As (0001)/monolayer α-In2Se3 (tetrahedral In down) junction / ML-r²SCAN+rVV10 with HSE06 band edges (remark: this method failed a lab check) / Schottky barrier to the conduction band 0.6 eV
Y4ZnAs4Se (space group R3m) / ML-G0W0 with spin-orbit coupling / predicted E_gap 0.7 eV
BeCuKTe2 (space group I-4m2) / ML-r²SCAN+rVV10 / predicted E_gap 1.6 eV
Cu host with Au solute at T = 400 K / ML-r²SCAN / grain-boundary segregation free energy ΔG_seg -0.3 eV